Surrogate-model predictions for known or invented materials (not first-principles results):

According to ML-r2SCAN, a Pt2Ge/SiGe(110) stack has a γ_int of -0.25 J/m².